interface of In0.25Al0.75As0.625Sb0.375 with AlAsSb (43.75% Sb), strained to InP (001) by ML-HSE06 + spin-orbit coupling (remark: this method failed a lab check) -> valence band offset (In0.25Al0.75As0.625Sb0.375 relative to AlAs0.5625Sb0.4375) 0.16 eV
interface of AlP with AlGaP (18.75% Al), strained to AlAs (001) by ML-HSE06 + spin-orbit coupling (remark: this method failed a lab check) -> valence band offset (AlP relative to Al0.1875Ga0.8125P) -0.50 eV
interface of GaSb with In0.625Al0.1875Ga0.1875As, strained to GaSb (110) by ML-HSE06 + spin-orbit coupling (remark: this method failed a lab check) -> valence band offset (GaSb relative to In0.625Al0.1875Ga0.1875As) 0.60 eV
AlAs0.1875Sb0.8125/In0.4375Al0.5625Sb on In0.25Al0.75Sb(001) by ML-HSE06 + spin-orbit coupling (remark: this method failed a lab check) -> valence band offset (AlAs0.1875Sb0.8125 relative to In0.4375Al0.5625Sb) -0.18 eV
interface of Hg0.6875Zn0.1875Mg0.125S0.0625Te0.9375 with AlSb, strained to CdTe (001) by ML-HSE06 + spin-orbit coupling (remark: this method failed a lab check) -> valence band offset (Hg0.6875Zn0.1875Mg0.125S0.0625Te0.9375 relative to AlSb) -0.09 eV
interface of In0.4375Al0.5Ga0.0625P with AlGaP (81.25% Al), strained to GaAs (001) by ML-HSE06 + spin-orbit coupling (remark: this method failed a lab check) -> valence band offset (In0.4375Al0.5Ga0.0625P relative to Al0.8125Ga0.1875P) 0.01 eV
interface of GaAsP (56.25% P) with ZnMgSe (56.25% Zn), strained to GaAs (001) by ML-HSE06 + spin-orbit coupling (remark: this method failed a lab check) -> valence band offset (GaAs0.4375P0.5625 relative to Zn0.5625Mg0.4375Se) 1.09 eV
interface of HgZnSe (18.75% Hg) with Ge, strained to Si0.75Ge0.25 (001) by ML-HSE06 + spin-orbit coupling (remark: this method failed a lab check) -> valence band offset (Hg0.1875Zn0.8125Se relative to Ge) -1.15 eV
In0.25Al0.75As/GaAs0.1875Sb0.8125 on GaSb(110) by ML-HSE06 + spin-orbit coupling (remark: this method failed a lab check) -> valence band offset (In0.25Al0.75As relative to GaAs0.1875Sb0.8125) -0.74 eV
Zn0.9375Cd0.0625Te/Hg0.4375Cd0.125Mg0.4375Se on InP(001) by ML-HSE06 + spin-orbit coupling (remark: this method failed a lab check) -> valence band offset (Zn0.9375Cd0.0625Te relative to Hg0.4375Cd0.125Mg0.4375Se) 0.95 eV
AlAs0.125Sb0.875/AlAs on In0.875Ga0.125As(110) by ML-HSE06 + spin-orbit coupling (remark: this method failed a lab check) -> valence band offset (AlAs0.125Sb0.875 relative to AlAs) 0.57 eV
interface of In0.4375Al0.3125Ga0.25As with InAlAs (31.25% In), strained to InP (001) by ML-HSE06 + spin-orbit coupling (remark: this method failed a lab check) -> valence band offset (In0.4375Al0.3125Ga0.25As relative to In0.3125Al0.6875As) 0.14 eV
interface of InAs with InAlAs (37.5% In), strained to InP (001) by ML-HSE06 + spin-orbit coupling (remark: this method failed a lab check) -> valence band offset (InAs relative to In0.375Al0.625As) 0.42 eV
interface of GaAs with Al0.75Ga0.25As0.6875Sb0.3125, strained to Zn0.75Cd0.25Se (001) by ML-HSE06 + spin-orbit coupling (remark: this method failed a lab check) -> valence band offset (GaAs relative to Al0.75Ga0.25As0.6875Sb0.3125) 0.02 eV
In0.1875Ga0.8125Sb/Al0.6875Ga0.3125As0.625Sb0.375 on Al0.375Ga0.625Sb(001) by ML-HSE06 + spin-orbit coupling (remark: this method failed a lab check) -> valence band offset (In0.1875Ga0.8125Sb relative to Al0.6875Ga0.3125As0.625Sb0.375) 0.46 eV
interface of ZnCdSe (37.5% Zn) with ZnCdSe (50% Zn), strained to CdSe0.5Te0.5 (110) by ML-HSE06 + spin-orbit coupling (remark: this method failed a lab check) -> valence band offset (Zn0.375Cd0.625Se relative to Zn0.5Cd0.5Se) -0.03 eV